Machine-learning estimates, not calculations

Pnnm Pd2B(101) on P63/mmc BN(0001); ML-estimated r²SCAN+rVV10 (remark: this method failed a lab check: work of separation); work of separation: 0.42 J/m²
hexagonal ZnO(11-20)/anti-PbCl2-type Cs2S(001) stack; ML-estimated r²SCAN+rVV10; work of separation: 0.63 J/m²